Estimated by a model fitted to DFT

At the estimated HSE06 level, the F–Li complex (F_O–Liᵢ) in polar orthorhombic HfO₂ (#29) shows a complex binding energy for Fermi level at the host's own trapped hole's level (isolated defects minus complex) of -0.13 eV.